Estimates, from a fitted model

# ML-estimated average volume per atom [Å³]; ML-estimated total thermal conductivity [W/(m K)]; ML-estimated characteristic Debye temperature [K]
Sr2.7La1.2Nb0.01Ru0.99O7.31 | 14.48 1.61 380
CaBi2Se4 | 28.1 0.93 190
Pnma CaCr3C4BrO4F7 | 15.88 2.19 300
Ga2Ge4Pb2O13 | 12.85 2.14 370
Pr0.25La0.75 | 36.3 9.9 140
GdPrO3 (R-3c, No. 167) | 15.09 2.34 380
P-3m1 Ba(BH)2 | 13.84 8.8 430
InLaSbScTe6 | 31.2 0.53 190